Neural-network predictions for materials that may not exist

Q: What does ML-HSE06 + SOC give for the Hg0.0625Zn0.9375S0.875Se0.125/zinc sulfide interface grown on ZnSe(110) (remark: this method failed a lab check)?
A: The electron barrier from Hg0.0625Zn0.9375S0.875Se0.125 into ZnS is 0.17 eV.

Task: estimate the ML-r2SCAN+rVV10 result for the interface between silver(001) and aluminum nitride (11−20) (remark: this method failed a lab check).
Answer: reversible work per unit area to separate the interface into two free surfaces 1.20 J/m2

Task: estimate the ML-r2SCAN+U result for NiZnB4O8 (No. 122).
Answer: effective mass of holes 8.7 m_0

Q: What does ML-DFT-r2SCAN give for the (112) facet of IrHfSi (No. 62)?
A: The surface energy is 2.27 J/m2.

Q: What does ML-HSE06+D3 give for FeScP2 (No. 122)?
A: The formation enthalpy is -0.76 eV atom⁻¹.

Q: What does ML-DFT-r2SCAN give for amorphous Cu65Fe17Al13P5 (remark: a learned potential made the glass; the modulus is about 15% above a fully relaxed glass's)?
A: The modulus of elasticity in tension is 100 GPa.

Q: What does an ML model of a learned potential give for amorphous Ge29Te50S21?
A: The density is 4.63 g/cm^3.

Task: estimate the ML-DFT-r2SCAN result for Ca2GeSiN4 (No. 4).
Answer: lattice contribution to the thermal conductivity at room temperature (directional average, single isotope per element, r2SCAN + BTE) 5.6 W/m-K